## Cu3In2Si3P6 [I-43m]
ML-r2SCAN results
modulus of rigidity: 46.8 GPa

## Nb4Re2SiC3 [P-6m2]
ML-r2SCAN results
modulus of rigidity: 142 GPa

## GeSiAsP [P3m1]
ML-r2SCAN+rVV10 results
modulus of rigidity: 27.5 GPa

## RaSrCa10Ag6Bi6 [Pm]
ML-r2SCAN+rVV10 results
modulus of rigidity: 22.4 GPa